Ge0.875Sn0.125/Si0.5Ge0.5 heterojunction on a (001) Si0.25Ge0.75 substrate by ML-HSE06 + spin-orbit coupling (remark: this method failed a lab check) → conduction band discontinuity ΔEc (positive if higher in Si0.5Ge0.5) -0.2 eV
amorphous Se oxynitride with 26% N by ML-HSE06 (remark: a learned potential made the glass) → estimated E_gap (incl. tail states) 3.3 eV
Pd3VTe8(10-1) slab in C2/m by ML-PBEsol → surface energy 0.4 J/m2
CoSi2(111)/1L MoTe2 by ML-r²SCAN+rVV10 → ideal work of separation (unrelaxed) 0.4 J/m2